Surrogate-model predictions

hafnon, HfSiO4, Ar_int^0 | ML-r2SCAN | hopping barrier for long-range diffusion 0.15 eV
SiC (space group F-43m), interstitial Ta carrying total charge +3, 3C | ML-predicted HSE06 | migration barrier 2.13 eV
Ga2O3 (space group C2/m), Sr migration by the interstitial mechanism, β-phase, charge +2 | ML-predicted r2SCAN | long-range migration barrier 0.85 eV
AlAs (space group F-43m), N migration by the interstitial mechanism, zinc-blende, charge +1 | surrogate r2SCAN | migration enthalpy 1.66 eV
cubic BN, mobile interstitial Co in the +1 charge state | ML-predicted HSE06 | kinetic barrier to long-range diffusion 1.36 eV
ZnS (space group F-43m), Sn migration by the vacancy mechanism, zinc-blende, on Zn's site, paired with a vacancy of Zn, charge -2 | ML-HSE06 | kinetic barrier to long-range diffusion 1.7 eV
ZnTe (space group F-43m), interstitial hydrogen diffusion, zinc-blende, charge +1 | ML-r2SCAN | migration enthalpy 0.5 eV
YOF, I atom at an interstitial site in the +1 charge state, rhombohedral | ML-predicted r2SCAN | migration energy 1.18 eV
wurtzite BeO, substitutional Fe on the Be sublattice diffusing with a Be vacancy in charge state -2 | ML-predicted r2SCAN | migration enthalpy 2.09 eV
SiO2 (space group P3221), C(i) in charge state -2, α-quartz | estimated r2SCAN | migration barrier 2.07 eV
Cu2O, mobile interstitial Ni carrying total charge +2, cuprite | ML-predicted r2SCAN | long-range migration barrier 0.75 eV
ZnSe (space group F-43m), Zr in interstitial configuration in charge state +2, zinc-blende | ML-predicted HSE06 | diffusion barrier 1.38 eV